Estimates for ideal, clean interfaces

[ML-predicted r²SCAN+rVV10] cuprous oxide (110)/tetragonal germanium dioxide (110): work of separation = 1.03 J m⁻²
[ML-predicted r²SCAN+rVV10] potassium zinc fluoride (110)/barium oxide (100): work of separation = 0.45 J m⁻²